Machine-learning estimates for real and hypothetical materials.

Task: estimate the ML-r2SCAN meta-GGA result for the (0001) surface of Mn2Ni8Ga4AuSi (R-3m).
Answer: specific surface energy 1.27 J/m2

Q: What does ML-r2SCAN meta-GGA give for the InAs(001)–Ti$_3$Ir interface?
A: The interface energy is -0.06 J/m2.

Task: estimate the ML-r2SCAN meta-GGA result for the Au–Sr exchange defect in tetragonal Au$_4$Sr (I4/mmm) (charge: 0).
Answer: formation energy of a close antisite pair 2.53 eV

Task: estimate the ML-r2SCAN with HSE06 band edges result for F on S's site in ZnS (P63mc) (in the growth that favours it most) (remark: further charges may be stable).
Answer: formation energy with the Fermi level at midgap 1.01 eV

Task: estimate the ML-r2SCAN meta-GGA result for aluminum scandium oxide glass (Sc/(Al+Sc) = 0.4) (remark: a learned potential made the glass).
Answer: low-frequency dielectric constant 12.8

Task: estimate the ML-r2SCAN+rVV10 with HSE06 band edges result for Na(110) on orthorhombic perovskite-structured NaTaO$_3$(010).
Answer: electron injection barrier -0.08 eV

Task: estimate the ML-r2SCAN meta-GGA result for the (001) surface of TiGeSi (Cmcm).
Answer: electron work function 4.38 eV

Task: estimate the ML-r2SCAN+rVV10 result for monoclinic AuAsF$_7$ (P2$_1$/c).
Answer: ΔE$_f$ -1.85 eV per atom